Estimated by a model fitted to DFT

1. bixbyite In2O3 (Ia-3), Ca on In's site next to Li on In's site: surrogate hybrid DFT (HSE06) pair binding energy ((Ca_In-Li_In)^0 from Ca_In^- + Li_In^+, > 0 is attractive) 1.3 eV